Task: estimate the ML-r²SCAN result for BaCaZn₂F₈ [I4̄].
Answer: lattice vibrational free energy at 1000 K -335 meV per atom

Q: What does ML-r2SCAN+rVV10 give for K6Cd3Ga3As5O9 [P2221]?
A: The lattice vibrational free energy at 1000 K is -352 meV per atom.

Task: estimate the ML-r²SCAN result for BaCu₂SnS₄ [P3₁21].
Answer: lattice vibrational free energy at 1000 K -404 meV per atom

Task: estimate the ML-r2SCAN+U result for Sc₂AlCrO₆ [R3].
Answer: lattice vibrational free energy at 1000 K -156 meV per atom

Q: What does ML-r²SCAN give for BiGa₃O₆ [P2₁/c]?
A: The lattice vibrational free energy at 1000 K is -228 meV per atom.

Task: estimate the ML-r²SCAN result for Zr₃Al₃V₈Cr₆Au₆ [I4̄m2].
Answer: lattice vibrational free energy at 1000 K -365 meV per atom

Q: What does ML-r2SCAN+rVV10 give for Sr₂CaS₃ [P3̄m1]?
A: The lattice vibrational free energy at 1000 K is -373 meV per atom.

Q: What does ML-r2SCAN+rVV10 give for CsRbY₂S₄ [P6̄m2]?
A: The lattice vibrational free energy at 1000 K is -407 meV per atom.

Q: What does ML-r²SCAN give for Li₅La₂Hf₁₀Sc₃S₃₀ [P3̄1m]?
A: The lattice vibrational free energy at 1000 K is -344 meV per atom.

Task: estimate the ML-r²SCAN result for Sc3N2 [Pnma].
Answer: lattice vibrational free energy at 1000 K -205 meV per atom

Q: What does ML-r2SCAN+rVV10 give for Ca2LuInSe4 [Cmmm]?
A: The lattice vibrational free energy at 1000 K is -468 meV per atom.

Q: What does ML-r²SCAN give for CdZnGeO₄ [P4₁22]?
A: The lattice vibrational free energy at 1000 K is -224 meV per atom.

Q: What does ML-r²SCAN give for MnMo₁₅ [Pm3̄m]?
A: The lattice vibrational free energy at 1000 K is -340 meV per atom.

Q: What does ML-r²SCAN give for Ba₂Ag₂TeSF₂ [P4mm]?
A: The lattice vibrational free energy at 1000 K is -481 meV per atom.

Q: What does ML-r2SCAN+rVV10 give for Sb₂Te [P3̄m1]?
A: The lattice vibrational free energy at 1000 K is -542 meV per atom.

Q: What does ML-r2SCAN+rVV10 give for Cs₆ICl₅ [C2/m]?
A: The lattice vibrational free energy at 1000 K is -596 meV per atom.